Estimates from a network trained on simulations for possibly hypothetical materials.

ML-r²SCAN+rVV10 predicts that a TiSi2(001) [Fddd]/cubic Mg2Ge(111) stack (remark: this method failed a lab check) has an ideal work of separation of 1.33 J/m^2.
ML-r²SCAN with HSE06 band edges gives tungsten at the tantalum position in indium tantalate [P2/c] (growth conditions most conducive to defect formation) (remark: further charges may be stable) a formation energy with the Fermi level at midgap of -0.64 eV.